Compound & Space group & System & Functional & Defect formation energy [eV] \\
\hline
ZnMnTe$_2$O$_8$ & P2/c & Va$_{O}^{0}$ defect, O-rich chemical potentials & ML-r2SCAN+U & 1.81 \\
Ca2RhReO6 & P21/c & neutral O vacancy, O-rich & ML-r2SCAN & 4.15 \\
Er$_3$BeCrS$_7$ (erbium beryllium chromium sulfide) & P6$_3$ & Va$_{Er}^{0}$ defect, Er-rich chemical potentials & ML-r2SCAN & 8.11 \\
Ba24V12In6Si13 & C2/m & neutral In vacancy, In-rich & ML-r2SCAN & 1.52 \\
YAsS & Im$\bar{3}$m & Va$_{S}^{0}$ defect, S-rich chemical potentials & ML-r2SCAN & 3.72 \\
Cu2HgGeSe3S & Cm & neutral Ge vacancy, Ge-rich & ML-r2SCAN+rVV10 & 2.54 \\
NpTl2Sn2Cl11 & P31m & neutral Cl vacancy, Cl-rich & ML-r2SCAN+rVV10 & 2.53 \\
Cu$_2$ZnSnS$_4$ (copper zinc tin sulfide) & Pmn2$_1$ & Va$_{Sn}^{0}$ defect, Sn-rich chemical potentials & ML-r2SCAN & 3.40 \\